Machine-learning estimates.

Compound, Space group, Case, Functional, Result
Gd3MnAlS7, P6_3, at a temperature of 300 K, ML-r2SCAN, percentage contribution of four-phonon processes to the scattering of heat-carrying phonons 4.97
Ni2CuAl, P4/mmm, -, ML-r2SCAN, figure of merit ρλ along the optimal transport axis 13.6 ×10⁻¹⁶ Ω m²
ZnMgNiO3, Cm, -, ML-r2SCAN+U, predicted minimum direct band gap 2.27 eV
ordered CoPdAs0.5P0.5, P4mm, -, ML-r2SCAN, C12 145 GPa